# Properties predicted by machine learning for possibly hypothetical materials

ZnGa$_{3}$NiAg$_{5}$Au (P4mm) by ML-r2SCAN → wavelength (dip in reflectance) 471 nm
Ti$_{4}$BiN$_{3}$ (P6$_{3}$/mmc) by ML-r2SCAN → widest phonon gap 102 cm-1
La2Pt4SbAs3 (P-4m2) by ML-r2SCAN → reflectance (550 nm) 47.8 %
GeTa$_{2}$O$_{7}$ (Pnna) by ML-r2SCAN → hole mass (along c) 3.6 m_e
Ba$_{2}$OTe (P4/nmm) by ML-r2SCAN+rVV10 → hole mass (in the ab plane) 1.05 m_e
Sc2Si3Al (P-62m) by ML-r2SCAN → interband ε2 (5 eV) 10.9
Tl$_{4}$P$_{7}$NbF$_{48}$ (P1) by ML-r2SCAN+D4 → volume 14.3 Å³/atom
Cs$_{2}$S(001)/tetragonal BaTiO$_{3}$(110) interface by ML-r2SCAN+rVV10 with HSE06 band edges → conduction offset (film less substrate) 1.95 eV
BaTi$_{2}$O$_{5}$ (C2) by ML-r2SCAN → largest clamped film e31f 0.73 C/m²
Li$_{8}$Bi$_{13}$O$_{32}$ (R32), neutral O monovacancy by ML-r2SCAN → change of the net moment by a vacancy 0.002 μB
C$_{6}$H$_{18}$P$_{2}$O$_{10}$Re$_{2}$V$_{2}$ (P2$_{1}$/c) by ML-r2SCAN + spin-orbit coupling → valence spin splitting 0.00 meV
MgCu$_{4}$Ag$_{3}$IrRh$_{3}$ (R3) by ML-r2SCAN → interband ε2 (1 eV) 52.5
KMgCrF$_{6}$ (P$\bar{3}$1c) by ML-r2SCAN+U → distance to the next conduction band of its spin 0.00 eV
FeCr15Sb4 (P4/mmm) by ML-r2SCAN → states at Fermi level 0.484 per eV per atom
La3Th2Zn20Cu10 (Cmmm) by ML-r2SCAN → wavelength (dip in reflectance) 538 nm
K$_{2}$Ag$_{2}$SiS$_{4}$ (Fddd) by ML-r2SCAN shifted to the HSE06 gap → onset of direct absorption at 10 per μm 4.31 eV
MoSeF$_{2}$ (P31m) by ML-r2SCAN+U+rVV10 → magnetisation 0.015 T
Ta$_{4}$Te$_{3}$Ir (I4mm) by ML-r2SCAN+rVV10 → reflectance (550 nm) 45.2 %
Sr$_{2}$Mg$_{3}$Cu$_{9}$ (C222) by ML-r2SCAN → sunlight absorbed by an opaque piece 27.3 %
CuY3Se5 (P1) by ML-r2SCAN → largest thickness coupling k2 1.16 %
ScSiIr$_{4}$Sb$_{2}$ (P4/mmm) by ML-r2SCAN → bulk over shear modulus 2.95
MgCd$_{2}$HgTe$_{4}$ (I$\bar{4}$) by ML-HSE06 → electronic polarisability 43.8 Å³ per formula unit
Ca5Mn2Zn8Ga2 (I4/mcm) by ML-r2SCAN → mean interband ε2 from 800 to 2500 nm 43.4
Y2PdAu3Al4 (Immm) by ML-r2SCAN → interband ε2 (3 eV) 9.1